Estimates for ideal, clean interfaces

cubic ScAl3 (100) on a tetragonal TiAl (001) substrate / ML-r2SCAN+rVV10 / ideal work of separation: 5 J m-2